These calculated values have been blurred a little, so none is exact.

The table lists the approximate dielectric-dependent hybrid + SOC valence-band offset (first layer minus the second layer) for LaAlxSc1−xO3 (x = 0.5)/NaNbO3, pseudomorphic on LaAl0.5Sc0.5O3(001) as -0.14 eV.
For the valence-band offset (first layer minus the second layer) of InxAl1−xP (x = 0.1875)/InxAl1−xP (x = 0.75), pseudomorphic on GaAs(001), approximate HSE06 + SOC yields about -0.4 eV.
Q: What is the approximate HSE06 + SOC valence-band offset (first layer minus the second layer) for AlAs/AlxGa1−xAs (x = 0.625), pseudomorphic on GaAs(110)? A: about -0.21 eV.
[approximate HSE06 + SOC] The valence-band offset (first layer minus the second layer) for InP/In0.8125Ga0.1875As0.8125P0.1875 on InP(001) is about -0.64 eV.
